Machine-learning estimates, not calculations

surrogate r2SCAN+rVV10 predicts that a Cr$_3$Si(100) (Pm$\bar{3}$n)/PaAs(100) (Fm$\bar{3}$m) junction has a work per unit area to separate the interface into two free surfaces of 3.07 J m-2.

surrogate r2SCAN+rVV10 predicts that a Pd$_3$S(111) (Cmcm)/WP$_2$(021) (Cmc2$_1$) junction has a work per unit area to separate the interface into two free surfaces of 2.98 J m-2.

surrogate r2SCAN+rVV10 gives P63/mmc Tc(10-10) on P63/mmc Ti2InN(0001) a work per unit area to separate the interface into two free surfaces of 5.21 J m-2.

surrogate r2SCAN+rVV10 gives P63/mmc Re(10-10) on P4/mmm K2PdCl4(100) (remark: this method failed a lab check: work of separation) a work per unit area to separate the interface into two free surfaces of 0.56 J m-2.

surrogate r2SCAN+rVV10 predicts that a Cu(100) (Fm$\bar{3}$m)/BaAg$_2$(112) (Imma) junction has a work per unit area to separate the interface into two free surfaces of 2.06 J m-2.

surrogate r2SCAN+rVV10 predicts that R-3m RbLaS2(0001) on P-3m1 CaMg2Bi2(0001) has a work per unit area to separate the interface into two free surfaces of 0.19 J m-2.

surrogate r2SCAN+rVV10 predicts that a TiO$_2$(101) (P4$_2$/mnm)/MgBe$_2$N$_2$(10$\bar{1}$1) (P$\bar{3}$m1) junction has a work per unit area to separate the interface into two free surfaces of 1.26 J m-2.

surrogate r2SCAN+rVV10 gives a LuMg(100) (Pm$\bar{3}$m)/TaB$_2$(0001) (P6/mmm) junction a work per unit area to separate the interface into two free surfaces of 4.59 J m-2.